Compound & Symmetry & Functional & Estimated bandgap [eV] \\
\hline
tetragonal Be$_{6}$MgC$_{2}$N$_{2}$ & I4/mmm, No. 139 & ML-QSGW & 3.89 \\